Br1 Cl5 K2 Os1 (space group I4mm) | ML-r²SCAN+rVV10 | separation between the lowest conduction band and the next one of the same spin: 0.00 eV
Au1 Ir1 S2 (space group R-3m) | ML-DFT (r2SCAN) | separation between the lowest conduction band and the next one of the same spin: 0.70 eV
Nb2 Ni1 O9 Ra3 (space group Cm) | ML-r²SCAN+U | separation between the lowest conduction band and the next one of the same spin: 0.11 eV
Fe10 Nb1 O24 Si3 (space group Cc) | ML-r²SCAN+U | separation between the lowest conduction band and the next one of the same spin: 0.04 eV
Ce1 Cs2 Li2 Te4 (space group C2/m) | ML-r²SCAN+rVV10 | separation between the lowest conduction band and the next one of the same spin: 0.00 eV
MgV3(SO4)6 (space group P1) | ML-r²SCAN+U | separation between the lowest conduction band and the next one of the same spin: 0.05 eV
Ni1 O10 Pu3 (space group P-1) | ML-DFT (r2SCAN) | separation between the lowest conduction band and the next one of the same spin: 0.10 eV
Al4 Ge1 Ni1 O9 (space group Cc) | ML-r²SCAN+U | separation between the lowest conduction band and the next one of the same spin: 0.05 eV